Surrogate-model predictions for materials that may not exist (not first-principles results):

Crystal & Method & φ$_{Bn}$ [eV] \\
\hline
baddeleyite-type zirconia(001) covered by zirconium(0001) & ML-r2SCAN+rVV10 with HSE06 band edges & 0.9 \\
potassium magnesium fluoride (110) covered by titanium nitride (001) & ML-r2SCAN+rVV10 with HSE06 band edges & 2.0 \\
Ca-terminated calcium zirconate (010) covered by ruthenium(0001) & ML-r2SCAN+rVV10 with HSE06 band edges & 2.1 \\
zinc oxide (10−10) covered by strontium(111) & ML-r2SCAN+rVV10 with HSE06 band edges & -0.4 \\